These calculated values have been blurred a little, so none is exact

| Compound | Space group | System | Functional | Remark | Binding energy (positive if they attract) (Al_Hf(+1) + Ta_Hf(+1) → Al_Hf–Ta_Hf(+2)) [eV] |
|---|---|---|---|---|---|
| monoclinic HfO2 | P21/c | Al_Hf-Ta_Hf complex | approximate HSE06 | the host may rearrange around Al_Hf–Ta_Hf(+2); the host may rearrange around Al_Hf(+1) | -0.1 |